Estimates for ideal, clean interfaces

According to ML-r2SCAN+rVV10, a film of tetragonal NbPd3 (001) on B2 VTc (110) has a work of separation of 5.05 J/m^2.

At the ML-r2SCAN+rVV10 level, NiAl (110)/MoSi2 (101) (molybdenum disilicide type) (remark: this method has passed no lab check, and failed one on pairs that react) shows a work of separation of 3.56 J/m^2.